{"formula": "InAlP (68.75% In)–In0.125Ga0.875As0.625P0.375 heterointerface (substrate: In0.375Ga0.625As(001))", "xc": "ML-HSE06 with spin–orbit coupling", "remark": "this method failed a lab check", "barrier height for electrons going from In0.6875Al0.3125P to In0.125Ga0.875As0.625P0.375 [eV]": -0.37}
{"formula": "Hg0.25Zn0.75S0.9375Te0.0625–GaSb heterointerface (substrate: GaAs(110))", "xc": "ML-HSE06 with spin–orbit coupling", "remark": "this method failed a lab check", "barrier height for electrons going from Hg0.25Zn0.75S0.9375Te0.0625 to GaSb [eV]": 0.31}